Approximate values from a learned model for materials that may not exist (not first-principles results).

Sc6GeTe10 (No. 166) by ML-r2SCAN+rVV10 => zero point energy 23.7 meV/atom